Machine-learning estimates, not calculations

Os(0001) [P63/mmc]/NbB(001) [Cmcm] junction
functional: ML-predicted r²SCAN+rVV10
work of interfacial separation: 5.14 J/m2